Rough figures, taken from calculations and perturbed at random

Calculations on the Mg_Hf-W_Hf pair in monoclinic HfO2 (space group P21/c) with approximate HSE06 yield a binding energy of the neutral pair of 4.66 eV.

Calculations on the La-on-Al substitution adjacent to Hf occupying one Al site in alpha-Al2O3 with approximate HSE06 (remark: Hf_Al–La_Al(+3) may not be converged) yield a position of the +3/+2 level above the VBM of 0.31 eV.